Machine-learning estimates for real and hypothetical materials (not first-principles results)

Q: What does ML-r²SCAN with hybrid band edges give for an a-Sc0.7Mg0.3Se0.82N0.35 gate dielectric on GaN (remark: a learned potential made the glass; this method failed a lab check)?
A: The electron injection barrier is 0.8 eV.

Task: estimate the ML-r²SCAN with hybrid band edges result for an a-Zr0.8Ho0.2O1.38N0.35 gate dielectric on 4H-SiC (remark: a learned potential made the glass; this method failed a lab check; 4f levels left out).
Answer: electron injection barrier -0.1 eV

Q: What does ML-r²SCAN with hybrid band edges give for amorphous Sm0.9Sc0.1O1.5 on Ge (remark: a learned potential made the glass; this method failed a lab check; 4f levels left out)?
A: The electron injection barrier is 2.4 eV.

Task: estimate the ML-r²SCAN with hybrid band edges result for an a-Pr2Ti2O7 gate dielectric on 1L-WS2 (remark: a learned potential made the glass; this method failed a lab check; 4f levels left out).
Answer: electron injection barrier 2.2 eV

Q: What does ML-r²SCAN with hybrid band edges give for an a-Be0.5Pr0.5O1.07N0.12 gate dielectric on GaN (remark: a learned potential made the glass; this method failed a lab check; 4f levels left out)?
A: The electron injection barrier is 1.6 eV.

Q: What does ML-r²SCAN with hybrid band edges give for amorphous Ga0.8Nb0.2O1.7 on Si3Ge (remark: a learned potential made the glass; this method failed a lab check)?
A: The electron injection barrier is 0.3 eV.

Task: estimate the ML-r²SCAN with hybrid band edges result for an a-Dy0.9Al0.1O1.09N0.27 gate dielectric on 4H-SiC (remark: a learned potential made the glass; this method failed a lab check; 4f levels left out).
Answer: electron injection barrier -0.1 eV

Q: What does ML-r²SCAN with hybrid band edges give for an a-Al0.8Er0.2O1.5 gate dielectric on GaN (remark: a learned potential made the glass; this method failed a lab check; 4f levels left out)?
A: The electron injection barrier is 2.3 eV.

Q: What does ML-r²SCAN with hybrid band edges give for an a-Si0.6Hf0.4O2 gate dielectric on InAs (remark: a learned potential made the glass; this method failed a lab check)?
A: The electron injection barrier is 4.4 eV.

Q: What does ML-r²SCAN with hybrid band edges give for an a-Al0.9Si0.1O1.55 gate dielectric on 1L-MoS2 (remark: a learned potential made the glass; this method failed a lab check)?
A: The electron injection barrier is 2.3 eV.

Task: estimate the ML-r²SCAN with hybrid band edges result for an a-Si0.7Tm0.3O1.35N0.34 gate dielectric on 4H-SiC (remark: a learned potential made the glass; this method failed a lab check; 4f levels left out).
Answer: electron injection barrier 1.9 eV

Task: estimate the ML-r²SCAN with hybrid band edges result for an a-Mg2Pa2O7 gate dielectric on GaN (remark: a learned potential made the glass; this method failed a lab check).
Answer: electron injection barrier 1.4 eV